According to ML-r²SCAN+rVV10, I-4 ZnAl2Se4(001) on Fm-3m Al(100) (remark: this method failed a lab check) has a separation work of 0.85 J m⁻².
According to ML-r²SCAN+rVV10 with HSE06 band edges, monolayer Sb2Te3 on Ti(10-11) (remark: this method failed a lab check) has an n-type Schottky barrier height of -0.14 eV.
At the ML-r2SCAN meta-GGA level, Mg3Al18V2Ge4Mo3 in No. 71 shows a predicted electronic band gap of 0.00 eV.
According to ML-r2SCAN meta-GGA, the (100) face of Mg3Sc6IrAu8 intermetallic in No. 123 has an E_vac − E_F of 3.90 eV.
According to ML-r2SCAN meta-GGA, the (013) face of radium strontium aluminum oxide RaSrAl4O8 in No. 44 has a VBM depth below vacuum of 5.23 eV.
At the ML-r²SCAN+rVV10 level, Ir10Ta5Se12O18(001) in No. 136 shows a surface energy σ of 0.70 J m⁻².
At the ML-r2SCAN meta-GGA level, ZnPdRu in Cmcm shows an elastic shear modulus of 71 GPa.
According to ML-r²SCAN+rVV10 with HSE06 band edges, a film of YPt3(100) (Pm-3m) on BaAgSb(0001) (P63/mmc), fit 2 (remark: this method failed a lab check) has an n-type Schottky barrier height of 0.75 eV.